# Properties predicted by machine learning for materials that may not exist

Crystal; Space group; Case; Theory; Remark; Result
SrSi₇P₁₀; P1; C_P, under the most favorable growth conditions for the defect; ML-r2SCAN with HSE06 band edges; further charges may be stable; formation energy with Fermi level at valence band top (charge 0) 1.98 eV
Ti5CoTePt5Se; R-3m; -; ML-r²SCAN; -; elastic constant (C11) 229 GPa
HoBiS3; Pnma; -; ML-r2SCAN+rVV10 and r2SCAN; -; electron polaron binding 45 meV
HfScBiGe (hafnium scandium bismuth germanide); P3̄m1; -; ML-r²SCAN; -; permittivity at 633 nm (ε1) 7.6
ScZn₁₂/O-terminated diamond(110) Schottky junction; -; -; ML-r2SCAN with HSE06 band edges; this method failed a lab check; hole barrier 1.71 eV
CsLuMgCd₂S₅; P3m1; -; ML-HSE06; -; predicted band gap with spin-orbit coupling 2.93 eV
Cs₂HgPtF₆ (cesium mercury platinum fluoride); I4/mmm; -; ML-r2SCAN+rVV10; -; volume 18.7 Å³/atom
intermetallic CaFe₃Cu₂; Cmmm; -; ML-r²SCAN; -; cohesive energy 3.86 eV/atom
In₂IrGe (indium iridium germanide); I4/mmm; -; ML-r²SCAN; -; spin polarisation at Fermi level 0 %
SrTa₂S₄ (strontium tantalum sulfide); Pbcm; -; ML-r²SCAN; -; predicted least direct gap 1.20 eV
intermetallic Au₂In₃Sc; P4̄m2; -; ML-r²SCAN; -; interband ε2 (1 eV) 29.4
Ni5CuB2; Immm; -; ML-r²SCAN; -; interband ε2 (2 eV) 18.5